MgThN$_{2}$ [P3m1, trigonal] by ML-DFT (r2SCAN) => largest longitudinal d 22 pC/N
TiInF$_{6}$ [P-1, triclinic] by ML-r²SCAN and HSE06 => strongest infrared line's intensity 733 km/mol